Machine-learning estimates, not calculations

Fm-3m AcH2(110) on P63/m Nb3S4(10-10) | ML-estimated r²SCAN+rVV10 | work of separation 1.4 J/m²
zirconium nitride (100) covered by zirconium monosilicide (111) | ML-estimated r²SCAN+rVV10 | work of separation 2.14 J/m²
palladium silicide (10-10) covered by lutetium(10-11) | ML-estimated r²SCAN+rVV10 | work of separation 3.9 J/m²
La10Si8O3(10-10) covered by tantalum diantimonide (10-1) | ML-estimated r²SCAN+rVV10 | work of separation 1.68 J/m²
P63/mmc Ti2GaC(0001) on P-3m1 La2O3(01-11) | ML-estimated r²SCAN+rVV10 (remark: this method failed a lab check: work of separation) | work of separation 1.81 J/m²
beryllium telluride (100) covered by copper cadmium germanium selenide (001) | ML-estimated r²SCAN+rVV10 | work of separation 0.88 J/m²
Nb6C5(110) covered by Co2FeAl(111) | ML-estimated r²SCAN+rVV10 | work of separation 4.42 J/m²
Ta-terminated ε-TaN-structured tantalum nitride (0001)/cobalt aluminide (110) interface | ML-estimated r²SCAN+rVV10 (remark: this method has passed no lab check, and failed one on pairs that react) | work of separation 5.27 J/m²